Within ML-r2SCAN, NbCr2Ni3B9 (space group Pm) is found to have a F_vib including zero-point energy at 298 K of 68 meV/atom.

Within ML-r²SCAN+rVV10, K2LiSbBr6 (space group R-3) is found to have a density of states effective mass of holes of 5.8 mₑ.

Within ML-r2SCAN, HfZr3C3 (space group Pm-3m) is found to have a free-carrier plasma energy without interband screening of 3.62 eV.

Within ML-r2SCAN, AuPd6 (space group R-3m) is found to have a net spin moment of 0.254 Bohr magnetons per atom.

Within ML-r²SCAN+rVV10, TiNiGe4Te9P (space group P3) is found to have an interband ε2 at 2 eV of 13.1.

MnSI (space group P41212) (at T = 300 K) was studied in ML-r²SCAN+U, where its 4ph percentage of the scattering rate of heat-carrying modes equals 8.8.

Within ML-r²SCAN+SOC, Ca3Pb6Xe2Br22 (space group P-3) is found to have a conduction band spin splitting parameter αc of 0.0000 eV Å.

Pb2IrO4 (space group P42/mbc) was studied in ML-r2SCAN, where its ferromagnetic stabilization energy relative to the lowest competing magnetic order equals -6 meV per magnetic atom.

LaNiPtIn5 (space group Imm2) was studied in ML-r2SCAN, where its L* equals 81.1.

Within ML-r2SCAN, La5GeCr19 (space group I4mm) is found to have a Debye-averaged speed of sound of 2.85 km s⁻¹.

Within ML-r²SCAN+rVV10, 48Bi2O3-30Nb2O5-22Al2O3 glass (mol%) (remark: a learned potential made the glass) is found to have an avg. bond length of 2.105 Å.

calcium cyanate (space group Cc) was studied in ML-r2SCAN, where its F_vib including zero-point energy at 200 K equals 111.4 meV/atom.